Estimates, from a fitted model

So the ML-estimated shear modulus of SrLu<sub>2</sub>Al<sub>2</sub>O<sub>7</sub> (space group I4/mmm) is 120 gigapascals.
If I recall correctly, Mn<sub>3</sub>Ag has an ML-estimated modulus of rigidity of 47.0 GPa.